InxGa1−xP (x = 0.5)/Al0.375Ga0.625As0.0625P0.9375 heterojunction, coherently strained to (001)-oriented GaAs; ML-HSE06 with spin–orbit coupling (remark: this method failed a lab check); valence band discontinuity ΔEv (positive if higher in In0.5Ga0.5P): 0.01 eV